Estimated by a model fitted to DFT

Q: What does ML-estimated r2SCAN+rVV10 give for a film of RbGeI$_{3}$(100) (Pm$\bar{3}$m) on BaTe(100) (Fm$\bar{3}$m)?
A: The work per unit area to separate the interface into two free surfaces is 0.3 J m-2.

Task: estimate the ML-estimated r2SCAN+rVV10 result for a film of Co$_{2}$Al$_{9}$(101) (P2$_{1}$/c) on GaS(0001) (P6$_{3}$/mmc) (remark: this method failed a lab check: work of separation).
Answer: work per unit area to separate the interface into two free surfaces 0.7 J m-2

Q: What does ML-estimated r2SCAN+rVV10 give for a film of PrH$_{2}$(110) (Fm$\bar{3}$m) on YbIn(100) (Pm$\bar{3}$m)?
A: The work per unit area to separate the interface into two free surfaces is 1.6 J m-2.

Q: What does ML-estimated r2SCAN+rVV10 give for a film of Ti$_{5}$Te$_{4}$(100) (I4/m) on BaF$_{2}$(110) (Fm$\bar{3}$m) (remark: this method failed a lab check: work of separation)?
A: The work per unit area to separate the interface into two free surfaces is 0.2 J m-2.

Q: What does ML-estimated r2SCAN+rVV10 give for a film of AlP(111)A (F$\bar{4}$3m) on Li$_{2}$Te(111) (Fm$\bar{3}$m)?
A: The work per unit area to separate the interface into two free surfaces is 0.7 J m-2.

Q: What does ML-estimated r2SCAN+rVV10 give for P42/mnm IrO2(101) on I4/mmm Ca4P2O(001) (remark: this method failed a lab check: work of separation)?
A: The work per unit area to separate the interface into two free surfaces is 1.7 J m-2.

Task: estimate the ML-estimated r2SCAN+rVV10 result for Pnma PdSi(111) on Pmn21 WTe2(001).
Answer: work per unit area to separate the interface into two free surfaces 1 J m-2

Q: What does ML-estimated r2SCAN+rVV10 give for P4/mmm BaNb4O6(100) on Im-3m Ta(110)?
A: The work per unit area to separate the interface into two free surfaces is 3.6 J m-2.

Task: estimate the ML-estimated r2SCAN+rVV10 result for a film of Nb$_{2}$B$_{3}$(010) (Cmcm) on WN(10$\bar{1}$0) (P$\bar{6}$m2).
Answer: work per unit area to separate the interface into two free surfaces 3.6 J m-2

Task: estimate the ML-estimated r2SCAN+rVV10 result for a film of Al(111) (Fm$\bar{3}$m) on NbIr(100) (P4/mmm).
Answer: work per unit area to separate the interface into two free surfaces 4.7 J m-2

Q: What does ML-estimated r2SCAN+rVV10 give for a film of Ag(110) (Fm$\bar{3}$m) on AlF$_{3}$(10$\bar{1}$4) (R$\bar{3}$c) (remark: this method failed a lab check: work of separation)?
A: The work per unit area to separate the interface into two free surfaces is 0.4 J m-2.

Task: estimate the ML-estimated r2SCAN+rVV10 result for a film of TaNi$_{2}$(001) (I4/mmm) on GaN(100) (F$\bar{4}$3m) (remark: this method failed a lab check: work of separation).
Answer: work per unit area to separate the interface into two free surfaces 5.7 J m-2

Task: estimate the ML-estimated r2SCAN+rVV10 result for a film of YbIn(100) (Pm$\bar{3}$m) on Cu$_{2}$SnTe$_{3}$(101) (Imm2).
Answer: work per unit area to separate the interface into two free surfaces 1.5 J m-2

Task: estimate the ML-estimated r2SCAN+rVV10 result for P-3m1 CaMg2As2(10-11) on R-3m TlBiTe2(01-12).
Answer: work per unit area to separate the interface into two free surfaces 0.5 J m-2

Task: estimate the ML-estimated r2SCAN+rVV10 result for the Ta(110)/Bi$_{2}$O$_{3}$(010) (bismite structure) interface (remark: this method failed a lab check: a work of adhesion's change between two substrates).
Answer: reversible work per unit area to separate the interface into two free surfaces 2.2 J m-2

Task: estimate the ML-estimated r2SCAN+rVV10 result for a film of InGaAs$_{2}$(100) (P$\bar{4}$m2) [zincblende (110)] on MgWO$_{4}$(110) (P2/c).
Answer: work per unit area to separate the interface into two free surfaces 0.4 J m-2

Q: What does ML-estimated r2SCAN+rVV10 give for a film of HfO$_{2}$(100) (P4$_{2}$/nmc) on SrCu$_{2}$O$_{2}$(100) (I4$_{1}$/amd)?
A: The work per unit area to separate the interface into two free surfaces is 1.3 J m-2.

Q: What does ML-estimated r2SCAN+rVV10 give for a film of Al(100) (Fm$\bar{3}$m) on Nb$_{5}$N$_{6}$(10$\bar{1}$0) (P6$_{3}$/mcm)?
A: The work per unit area to separate the interface into two free surfaces is 3 J m-2.

Task: estimate the ML-estimated r2SCAN+rVV10 result for Pm-3m CoAl(110) on P63/mmc InGaO3(0001) (remark: this method failed a lab check: work of separation).
Answer: work per unit area to separate the interface into two free surfaces 2.2 J m-2

Q: What does ML-estimated r2SCAN+rVV10 give for a film of Ti$_{5}$Al$_{2}$C$_{3}$(0001) (R$\bar{3}$m) on TaB$_{2}$(10$\bar{1}$1) (P6/mmm)?
A: The work per unit area to separate the interface into two free surfaces is 4.5 J m-2.

Task: estimate the ML-estimated r2SCAN+rVV10 result for I4/mcm W2B(101) on Cmcm ZrGe2(010).
Answer: work per unit area to separate the interface into two free surfaces 4.3 J m-2

Q: What does ML-estimated r2SCAN+rVV10 give for a film of TaN(100) (Fm$\bar{3}$m) on TmAu(100) (Pm$\bar{3}$m)?
A: The work per unit area to separate the interface into two free surfaces is 2.6 J m-2.

Task: estimate the ML-estimated r2SCAN+rVV10 result for a film of Sr$_{3}$GeO(100) (Pnma) on Sr$_{2}$Nb$_{2}$O$_{7}$(010) (Cmc2$_{1}$).
Answer: work per unit area to separate the interface into two free surfaces 1.1 J m-2

Task: estimate the ML-estimated r2SCAN+rVV10 result for the Sc(0001)/HfGeO$_{4}$(001) (scheelite structure) interface (remark: this method failed a lab check: a work of adhesion's change between two substrates).
Answer: reversible work per unit area to separate the interface into two free surfaces 4 J m-2